Properties predicted by machine learning for possibly hypothetical materials (not simulated directly):

ML-DFT (r2SCAN) gives CoCu56Ag4Sb3 (P4/mmm) an ω_p of 4.83 eV.

ML-DFT (r2SCAN) gives Ta3Nb7AlIr9Pt (R3m) an ω_p of 3.71 eV.